Within ML-DFT-r2SCAN, Ti3Pd on amorphous HfO2 (remark: a learned potential made the glass; this method failed a lab check) is found to have an eWF of 3.60 eV.

Within ML-DFT-r2SCAN, amorphous Al2O3 with a Ba3Ga metal gate (remark: a learned potential made the glass; this method failed a lab check) is found to have an eWF of 3.23 eV.

HfSi on amorphous ZrO2 was studied in ML-DFT-r2SCAN (remark: a learned potential made the glass; this method failed a lab check), where its eWF equals 3.77 eV.

Within ML-DFT-r2SCAN, amorphous Al2O3 with a crystalline SnWC2 metal gate (remark: a learned potential made the glass; this method failed a lab check) is found to have an eWF of 4.35 eV.

Within ML-DFT-r2SCAN, amorphous HfO2 with a NiZr metal gate (remark: a learned potential made the glass; this method failed a lab check) is found to have an eWF of 3.56 eV.

amorphous SiO2 with an AlGa metal gate was studied in ML-DFT-r2SCAN (remark: a learned potential made the glass; this method failed a lab check), where its eWF equals 4.06 eV.

amorphous HfO2 with a crystalline HfAlC2 metal gate was studied in ML-DFT-r2SCAN (remark: a learned potential made the glass; this method failed a lab check), where its eWF equals 3.63 eV.

Within ML-DFT-r2SCAN, amorphous SiO2 with a ZnIn metal gate (remark: a learned potential made the glass; this method failed a lab check) is found to have an eWF of 4.04 eV.

Within ML-DFT-r2SCAN, amorphous HfSiO4 with a crystalline Ti3TaN4 metal gate, with 7 interfacial O atoms per nm² (remark: a learned potential made the glass; this method failed a lab check) is found to have an eWF of 5.79 eV.

YRu3 on amorphous HfO2 was studied in ML-DFT-r2SCAN (remark: a learned potential made the glass; this method failed a lab check), where its eWF equals 3.68 eV.

amorphous HfSiO4 with a CuPt metal gate was studied in ML-DFT-r2SCAN (remark: a learned potential made the glass; this method failed a lab check), where its eWF equals 4.99 eV.

amorphous Al2O3 with a V3Pd metal gate was studied in ML-DFT-r2SCAN (remark: a learned potential made the glass; this method failed a lab check), where its eWF equals 4.14 eV.

Within ML-DFT-r2SCAN, amorphous ZrO2 with a crystalline Al3Cu metal gate, with 4.5 interfacial O atoms per nm² (remark: a learned potential made the glass; this method failed a lab check) is found to have an eWF of 3.53 eV.

amorphous HfO2 with a crystalline SbNbC2 metal gate was studied in ML-DFT-r2SCAN (remark: a learned potential made the glass; this method failed a lab check), where its eWF equals 4.48 eV.

amorphous Al2O3 with a crystalline Mo3W metal gate was studied in ML-DFT-r2SCAN (remark: a learned potential made the glass; this method failed a lab check), where its eWF equals 4.23 eV.

Ni3W on amorphous HfSiO4 with 7 O/nm² between them was studied in ML-DFT-r2SCAN (remark: a learned potential made the glass; this method failed a lab check), where its eWF equals 5.39 eV.

crystalline Tl3MoN4 on amorphous ZrO2 was studied in ML-DFT-r2SCAN (remark: a learned potential made the glass; this method failed a lab check), where its eWF equals 4.07 eV.

Within ML-DFT-r2SCAN, amorphous Al2O3 with a largely disordered Lu3W metal gate (remark: a learned potential made the glass; this method failed a lab check) is found to have an eWF of 3.32 eV.

InSi3 on amorphous ZrO2 was studied in ML-DFT-r2SCAN (remark: a learned potential made the glass; this method failed a lab check), where its eWF equals 3.92 eV.

amorphous Al2O3 with a crystalline Cr3Al metal gate was studied in ML-DFT-r2SCAN (remark: a learned potential made the glass; this method failed a lab check), where its eWF equals 4.11 eV.

Within ML-DFT-r2SCAN, crystalline W3NiN4 on amorphous Al2O3 with 4.5 O/nm² between them (remark: a learned potential made the glass; this method failed a lab check) is found to have an eWF of 5.14 eV.

Within ML-DFT-r2SCAN, crystalline Ba3VN4 on amorphous Al2O3 (remark: a learned potential made the glass; this method failed a lab check) is found to have an eWF of 3.49 eV.

Within ML-DFT-r2SCAN, amorphous HfO2 with a crystalline Ta3YN4 metal gate (remark: a learned potential made the glass; this method failed a lab check) is found to have an eWF of 3.72 eV.

Within ML-DFT-r2SCAN, amorphous HfSiO4 with a crystalline NbTaN2 metal gate (remark: a learned potential made the glass; this method failed a lab check) is found to have an eWF of 4.91 eV.

amorphous HfO2 with a largely disordered Ba3Lu metal gate, with 4.5 interfacial O atoms per nm² was studied in ML-DFT-r2SCAN (remark: a learned potential made the glass; this method failed a lab check), where its eWF equals 3.25 eV.

Within ML-DFT-r2SCAN, amorphous HfO2 with a GaCd metal gate (remark: a learned potential made the glass; this method failed a lab check) is found to have an eWF of 3.81 eV.

amorphous SiO2 with a Zn3Ru metal gate was studied in ML-DFT-r2SCAN (remark: a learned potential made the glass; this method failed a lab check), where its eWF equals 3.82 eV.

amorphous ZrO2 with a Tc3Mo metal gate was studied in ML-DFT-r2SCAN (remark: a learned potential made the glass; this method failed a lab check), where its eWF equals 4.17 eV.

Within ML-DFT-r2SCAN, crystalline Re on amorphous HfSiO4 (remark: a learned potential made the glass; this method failed a lab check) is found to have an eWF of 4.65 eV.

Within ML-DFT-r2SCAN, amorphous SiO2 with a Sr3Fe metal gate (remark: a learned potential made the glass; this method failed a lab check) is found to have an eWF of 2.90 eV.

Within ML-DFT-r2SCAN, amorphous Al2O3 with a crystalline Tc metal gate, with 7 interfacial O atoms per nm² (remark: a learned potential made the glass; this method failed a lab check) is found to have an eWF of 5.49 eV.

Within ML-DFT-r2SCAN, amorphous HfSiO4 with a crystalline MgNb metal gate, with 4.5 interfacial O atoms per nm² (remark: a learned potential made the glass; this method failed a lab check) is found to have an eWF of 3.75 eV.